Compound  Symmetry  Theory  Bulk modulus [GPa]
Ni3Ga2Zn  Cmmm  ML-r2SCAN  174